Estimated by a model fitted to DFT

At the estimated r²SCAN+rVV10 level, the K2Te(111) [Fm-3m]/BaZrO3(100) [Pm-3m] interface shows a W_sep of 0.51 J/m^2.
According to estimated r²SCAN+rVV10, the Ga(010)–SiO2(001) (α-cristobalite structure) interface (remark: this method failed a lab check: a work of adhesion's change between two substrates) has a W_sep of 1.6 J/m^2.
According to estimated r²SCAN+rVV10, the Zr5Ge3(10-10) [P6_3/mcm]/CuGaSe2(110) [I-42d] interface (remark: this method failed a lab check: work of separation) has a W_sep of 2.51 J/m^2.
According to estimated r²SCAN+rVV10, the Mg2Sn(111) [Fm-3m]/Sb2Se3(100) [Pnma] interface has a W_sep of 0.51 J/m^2.
At the estimated r²SCAN+rVV10 level, the Co2MnSi(110) [Fm-3m]/Ta2C(0001) [P-3m1] interface shows a W_sep of 4.93 J/m^2.
According to estimated r²SCAN+rVV10, the Cr(110)–YB6(111) (calcium hexaboride type) interface (remark: this method has passed no lab check, and failed one on pairs that react) has a W_sep of 3.44 J/m^2.
According to estimated r²SCAN+rVV10, the MnAs(10-10) [P6_3/mmc]/TbAs(100) [Fm-3m] interface has a W_sep of 1.23 J/m^2.
At the estimated r²SCAN+rVV10 level, the NbPd3(112) [I4/mmm]/W(110) [Im-3m] interface shows a W_sep of 4.69 J/m^2.
At the estimated r²SCAN+rVV10 level, the HfGe2(001) [Cmcm]/LaNbO4(010) [C2/c] interface (remark: this method failed a lab check: work of separation) shows a W_sep of 1.09 J/m^2.
At the estimated r²SCAN+rVV10 level, P63mc GaN(0001)B on R-3m CsICl2(01-12) shows a W_sep of 0.79 J/m^2.
According to estimated r²SCAN+rVV10, the TiRe(100) [Pm-3m]/Ti2GaN(0001) [P6_3/mmc] interface has a W_sep of 5.59 J/m^2.
At the estimated r²SCAN+rVV10 level, P6/mmm LaZn5(10-10) on Cmcm LaRh(010) shows a W_sep of 2.15 J/m^2.
At the estimated r²SCAN+rVV10 level, the LaPb3(110) [Pm-3m]/Nb3S4(10-10) [P6_3/m] interface shows a W_sep of 1.65 J/m^2.
At the estimated r²SCAN+rVV10 level, Cmcm CaAg(001) on Pnma Sb2Se3(100) (remark: this method failed a lab check: work of separation) shows a W_sep of 1.41 J/m^2.
At the estimated r²SCAN+rVV10 level, the HgF2(110) [Fm-3m]/K2O(111) [Fm-3m] interface shows a W_sep of 1.08 J/m^2.
According to estimated r²SCAN+rVV10, the Ta2C(0001) [P-3m1]/Pd4S(100) [P-42_1c] interface has a W_sep of 4.98 J/m^2.
According to estimated r²SCAN+rVV10, the TlInS2(10-12) [P6_3/mmc]/TlBr(110) [Pm-3m] interface has a W_sep of 0.43 J/m^2.
At the estimated r²SCAN+rVV10 level, the TiSi2(021) [Cmcm]/YGa2(0001) [P6/mmm] interface shows a W_sep of 2.65 J/m^2.
At the estimated r²SCAN+rVV10 level, the NbGa3(112) [I4/mmm]/TaN(10-11) [P-6m2] interface shows a W_sep of 3.6 J/m^2.
According to estimated r²SCAN+rVV10, the YCu5(0001) [P6/mmm]/SnF3(100) [Fm-3m] interface (remark: this method failed a lab check: work of separation) has a W_sep of 1.55 J/m^2.
At the estimated r²SCAN+rVV10 level, the Sb2Te(0001) [P-3m1]/AlNbO4(20-1) [C2/m] interface (remark: this method failed a lab check: work of separation) shows a W_sep of 0.24 J/m^2.
According to estimated r²SCAN+rVV10, Fm-3m HfN(100) on P-3m1 Sc2C(01-11) has a W_sep of 3.46 J/m^2.
At the estimated r²SCAN+rVV10 level, the Co(100) [Fm-3m]/TiSi2(001) [Cmcm] interface shows a W_sep of 4.17 J/m^2.
According to estimated r²SCAN+rVV10, Fm-3m YPo(100) on Fm-3m PaN(100) has a W_sep of 1.11 J/m^2.
At the estimated r²SCAN+rVV10 level, the GeTe(111) [Fm-3m]/YOF(0001) [R-3m] interface shows a W_sep of 0.24 J/m^2.
According to estimated r²SCAN+rVV10, the Li(110) [Im-3m]/CaNb2O4(010) [Pbcm] interface (remark: this method failed a lab check: work of separation) has a W_sep of 0.79 J/m^2.
At the estimated r²SCAN+rVV10 level, P4/mmm TaRu(101) on Fm-3m NiO(100) (remark: this method failed a lab check: work of separation) shows a W_sep of 2.37 J/m^2.
According to estimated r²SCAN+rVV10, the AgScSe2(10-12) [P-3m1]/TlI(010) [Cmcm] interface has a W_sep of 0.42 J/m^2.
According to estimated r²SCAN+rVV10, the Cu(001)–HfGeO4(112) (scheelite type) interface (remark: this method failed a lab check: a work of adhesion's change between two substrates) has a W_sep of 1.73 J/m^2.
At the estimated r²SCAN+rVV10 level, the Ta(110) [Im-3m]/YbIn(110) [Pm-3m] interface shows a W_sep of 2.92 J/m^2.
At the estimated r²SCAN+rVV10 level, P31c Si3N4(10-10) on R-3c LaAlO3(01-12) shows a W_sep of 2.87 J/m^2.
According to estimated r²SCAN+rVV10, Pmmn RuB2(110) on Pmmn TaNi3(010) has a W_sep of 4.52 J/m^2.